Surrogate-model predictions

Task: estimate the surrogate r2SCAN+rVV10 result for TiAl(101) on Y-ended YB2(11−21) (aluminium diboride structure) (remark: this method has passed no lab check, and failed one on pairs that react).
Answer: W_sep 1.9 J/m²

Q: What does surrogate r2SCAN+rVV10 give for Li(110)/C40-structured TaSi2(0001) (remark: this method has passed no lab check, and failed one on pairs that react)?
A: The W_sep is 2.1 J/m².

Q: What does surrogate r2SCAN+rVV10 give for Ba3V2O8(0001) on top of AgLaOS(001)?
A: The W_sep is 0.8 J/m².

Q: What does surrogate r2SCAN+rVV10 give for Hf3Te2(001) on top of ZnIn2Se4(100) (remark: this method failed a lab check: work of separation)?
A: The W_sep is 0.2 J/m².

Task: estimate the surrogate r2SCAN+rVV10 result for Cs2O(0001) on top of hexagonal MoS2(0001).
Answer: W_sep 0.4 J/m²

Q: What does surrogate r2SCAN+rVV10 give for cubic CdS(110) on top of BaPbO3(001)?
A: The W_sep is 1.1 J/m².

Task: estimate the surrogate r2SCAN+rVV10 result for Nb2AlC(0001) on top of Cu2MgSiSe4(110) (remark: this method failed a lab check: work of separation).
Answer: W_sep 2.4 J/m²

Q: What does surrogate r2SCAN+rVV10 give for TaSb2(10-1) on top of Os(0001)?
A: The W_sep is 2.5 J/m².

Q: What does surrogate r2SCAN+rVV10 give for NbB2(10-11) on top of Ta2Se(001)?
A: The W_sep is 0.7 J/m².

Task: estimate the surrogate r2SCAN+rVV10 result for Rh(001)/orthorhombic perovskite-structured NaTaO3(120) (remark: this method failed a lab check: a work of adhesion's change between two substrates).
Answer: W_sep 1.3 J/m²

Q: What does surrogate r2SCAN+rVV10 give for I4/mmm NbPd3(101) on R-3m RbSmO2(0001) (remark: this method failed a lab check: work of separation)?
A: The W_sep is 0.7 J/m².

Task: estimate the surrogate r2SCAN+rVV10 result for ZrRu(100) on top of SnO2(101) (remark: this method failed a lab check: work of separation).
Answer: W_sep 4.5 J/m²